These calculated values have been blurred a little, so none is exact

approximate DFT-HSE06 run on monoclinic ZrO2 [P21/c], Sr on Zr's site next to Ta on Zr's site (remark: the host may rearrange around Sr_Zr–Ta_Zr(+1)) finished: transition level above valence band (+1/-1) = 0.91 eV
approximate DFT-HSE06 run on CuAu-I ordered In0.5Ga0.5As, S-Zn pair (S_As–Zn_Ga), an ordered alloy finished: binding energy (positive if they attract) (S_As(+1) + Zn_Ga(-1) → S_As–Zn_Ga(0)) = 0.96 eV
approximate DFT-HSE06 run on B4 ZnO, Ga-Ga pair (Ga_Zn–Ga_Zn) finished: binding energy (positive if they attract) (Fermi level at the conduction band's bottom) = -0.23 eV
approximate DFT-HSE06 run on m-HfO2, C-Nb pair (C_O–Nb_Hf) finished: binding energy (positive if they attract) (C_O(-2) + Nb_Hf(+1) → C_O–Nb_Hf(-1)) = 1.79 eV
approximate DFT-r2SCAN run on fcc Rh, vacancy-assisted diffusion of substitutional W on Rh sites finished: migration barrier (in all three dimensions) = 2.11 eV
approximate DFT-HSE06 run on wurtzite GaN [P63mc], C-Ga pair (C_N–Ga_i) finished: binding energy (positive if they attract) (between neutral defects) = 4.2 eV
approximate DFT-HSE06 run on 4H-SiC, C-O pair (C_Si–O_i) (remark: C_Si–O_i can rearrange into a lower defect) finished: binding energy (positive if they attract) (between neutral defects) = 1 eV
approximate DFT-r2SCAN run on Si [Fd-3m], vanadium migration by the interstitial mechanism, diamond-cubic, charge +2, unpaired electrons: 3 finished: migration barrier (in all three dimensions) = 1.62 eV
approximate DFT-HSE06 run on β-Ga2O3 [C2/m], Hf-Mg pair (Hf_Ga–Mg_Ga) finished: binding energy (positive if they attract) (Fermi level at mid-gap) = 1.01 eV
approximate DFT-HSE06 run on ordered Hf0.5Zr0.5O2 [Pc], F-F pair (F_O–F_O), an ordered alloy finished: transition level below conduction band (+2/-2) = 0.13 eV
approximate DFT-HSE06 run on zircon-type HfSiO4, vacancy-assisted diffusion of substitutional Cl on O sites, +3 charge state finished: migration barrier (in all three dimensions) = 3.29 eV
approximate DFT-HSE06 run on α-Al2O3 [R-3c], C on Al's site next to Y on Al's site finished: binding energy (positive if they attract) (C_Al(0) + Y_Al(0) → C_Al–Y_Al(0)) = 1.02 eV
approximate DFT-r2SCAN run on bixbyite Sc2O3, migration of the Mo interstitial, +2 charge state, unpaired electrons: 2 finished: migration barrier (in all three dimensions) = 2.56 eV
approximate DFT-HSE06 run on w-AlN, Ga-O pair (Ga_Al–O_N) finished: transition level above valence band (+1/-1) = 4.4 eV
approximate DFT-r2SCAN run on BN [F-43m], Pd migration by the interstitial mechanism, zinc-blende, charge +2, unpaired electrons: 2 (remark: If the spin changes on the way, to 0 unpaired electrons, the barrier in r2SCAN could be as low as 2.29 eV; In HSE06 the form with 0 unpaired electrons is 0.10 eV lower, and its own barrier is 2.36 eV) finished: migration barrier (in all three dimensions) = 2.58 eV
approximate DFT-HSE06 run on InGaZnO4 [P2/m], Si on Ga's site next to Sn on In's site, an ordered alloy finished: binding energy (positive if they attract) (between neutral defects) = -0.11 eV
approximate DFT-HSE06 run on B3 AlAs, vacancy-H pair (Vac_As–H_i) finished: binding energy (positive if they attract) (v_As(-1) + H_i(-1) → v_As–H_i(-2)) = 0.53 eV
approximate DFT-HSE06 run on hexagonal La2O3 [P-3m1], Y on La's site next to interstitial O finished: transition level below conduction band (+2/0) = 4.23 eV
approximate DFT-HSE06 run on cubic BAs, arsenic–boron divacancy (Vac_As–Vac_B) (remark: v_As–v_B(-1) can rearrange into a lower defect; v_As–v_B can rearrange into a lower defect; v_As(0) can rearrange into a lower defect) finished: binding energy (positive if they attract) (Fermi level at mid-gap) = 2.49 eV
approximate DFT-HSE06 run on α-quartz SiO2, Al-B pair (Al_Si–B_Si) finished: binding energy (positive if they attract) (Al_Si(-1) + B_Si(-1) → Al_Si–B_Si(-2)) = -1.26 eV
approximate DFT-HSE06 run on sinoite (Si2N2O), B-vacancy pair (B_Si–Vac_O) finished: binding energy (positive if they attract) (Fermi level at the conduction band's bottom) = -1.08 eV
approximate DFT-HSE06 run on C [Fd-3m], Be on C's site next to Ge on C's site (remark: at or just beyond a band edge in HSE06) finished: transition level above valence band (+1/0) = -0.13 eV
approximate DFT-HSE06 run on zinc-blende CdTe [F-43m], Cl on Te's site next to In on Cd's site finished: transition level below conduction band (+2/0) = 0.6 eV
approximate DFT-HSE06 run on rock salt MgO, vacancy-H pair (Vac_Mg–H_i) finished: transition level above valence band (+1/0) = 0.01 eV
approximate DFT-HSE06 run on cubic Y2O3, O-O pair (O_i–O_i) finished: binding energy (positive if they attract) (O_i(-2) + O_i(0) → O_i–O_i(-2)) = 0.96 eV
approximate DFT-HSE06 run on tetragonal rutile SnO2, In-Sb pair (In_Sn–Sb_Sn) finished: binding energy (positive if they attract) (Fermi level at the conduction band's bottom) = 0.29 eV
approximate DFT-HSE06 run on molybdenite (MoS2) [P63/mmc], N-Ta pair (N_S–Ta_Mo) finished: binding energy (positive if they attract) (between neutral defects) = 0.39 eV
approximate DFT-HSE06 run on zinc blende GaP [F-43m], vacancy-H pair (Vac_Ga–H_i) finished: transition level above valence band (0/-1) = 0.47 eV
approximate DFT-HSE06 run on fluorite-type CaF2, migration of the Co interstitial, +2 charge state, unpaired electrons: 3 (remark: By the program's test, r2SCAN's top is a crossing of two electronic states, and not a smooth saddle) finished: migration barrier (in all three dimensions) = 2.48 eV
approximate DFT-HSE06 run on bixbyite In2O3 [Ia-3], Al on In's site next to N on O's site (remark: the host may rearrange around Al_In–N_O(+3)) finished: binding energy (positive if they attract) (Al_In(0) + N_O(+3) → Al_In–N_O(+3)) = 0.69 eV